Machine-learning estimates for materials that may not exist.

[ML-HSE06 with spin–orbit coupling] In₀.₁₂₅Ga₀.₈₇₅As₀.₁₂₅Sb₀.₈₇₅/In₀.₅Al₀.₅P₀.₄₃₇₅Sb₀.₅₆₂₅ heterostructure, coherently strained to (110)-oriented GaSb (remark: this method failed a lab check): valence band offset Ev(In₀.₁₂₅Ga₀.₈₇₅As₀.₁₂₅Sb₀.₈₇₅) − Ev(In₀.₅Al₀.₅P₀.₄₃₇₅Sb₀.₅₆₂₅) = 0.49 eV
[ML-DFT (r2SCAN)] SrAg₄O₃ [Pmma, orthorhombic]: E_f = -0.83 eV atom⁻¹
[ML-DFT (r2SCAN)] Mg₁₁Ni₂₄VO₃₆ [Cmmm, orthorhombic]: static dielectric constant κ = 11.3
[ML-vdW-DF3-opt2] Ta2YTe6 [P-31m]: predicted band gap Eg = 0.00 eV
[ML-r2SCAN+rVV10] CaGd₂Te₄ (111) surface [P2/m, monoclinic]: ionization potential (IP) = 5.19 eV
[ML-r2SCAN+rVV10] rhombohedral ZnPdF₆(0001)/hexagonal CdS(10-10) (remark: this method failed a lab check): W_sep = 1.01 J m-2
[ML-r2SCAN with HSE06 band edges] IrSn2 on AlN(000-1) (remark: this method failed a lab check): Schottky barrier Φn = 3.21 eV
[ML-DFT (r2SCAN)] Hf₄SiPd₂ (130) surface [Cmcm, orthorhombic]: work function φ = 4.11 eV
[ML-DFT (r2SCAN)] YCuBN [P4/nmm]: plasma frequency ωp = 4.97 eV
[ML-DFT (r2SCAN)] amorphous Co58Ta36Si6 oxide (remark: a learned potential made the glass): formation energy = -2.50 eV atom⁻¹
[ML-DFT (r2SCAN)] SrCa₂F₇ [P-1, triclinic]: mh* = 9.9 m0
[ML-r2SCAN+rVV10 with HSE06 band edges] W(110) on top of Sr-terminated orthorhombic perovskite-structured SrHfO₃(010): Schottky barrier Φn = 1.61 eV
[ML-r2SCAN+rVV10] KAgCeCl6 [P-31c]: predicted band gap Eg = 0.92 eV
[ML-hybrid DFT (HSE06)] Sr₂CaBi₂ [Imm2, orthorhombic]: predicted band gap Eg = 1.09 eV
[ML-DFT (r2SCAN)] TlCd₃TiNb₃O₁₄ [R-3m, rhombohedral]: r2SCAN-calculated ε_inf = 6.28
[ML-r2SCAN+rVV10] a-Ta₁₂Se₈₈ (remark: a learned potential made the glass): formation energy = -0.19 eV atom⁻¹
[ML-DFT (r2SCAN)] Cr₂SiP [Imma, orthorhombic], Si–P exchange defect, charge: 0: formation energy of a close antisite pair = 0.48 eV
[ML-DFT (r2SCAN)] CaHf₅Zn₂N₆ (10-12) surface [P6₃/mmc, hexagonal]: surface energy per unit area = 1.77 J m-2
[ML-r2SCAN with hybrid band edges] Si–Tm₂Ti₂O₇ interface (remark: a learned potential made the glass; this method failed a lab check; 4f levels left out): electron injection barrier = 0.72 eV
[ML-r2SCAN+U] Sr3PbNiO6 [R-3c]: predicted band gap Eg = 1.87 eV
[ML-r2SCAN+rVV10] Lu₂CdS₄ [Imma, orthorhombic], Va_S× center, S-rich: energy of formation = 3.67 eV
[ML-r2SCANh] Pr₂Nb₂VBiO₁₃ [P1, triclinic] (remark: without LO-TO splitting): highest Γ-point phonon frequency = 919 cm⁻¹
[ML-r2SCAN, quasi-harmonic to first order] Li₂Fe(CO₃)₂ [P2₁/c, monoclinic]: mean linear thermal expansion coefficient at room temperature from r2SCAN = 19.4 ×10⁻⁶ K⁻¹
[ML-hybrid DFT (HSE06)] LiInTe₂ (lithium indium ditelluride) [P2₁/m, monoclinic], In_Te center (remark: further charges may be stable): (+/0) donor level above the valence band = 1.02 eV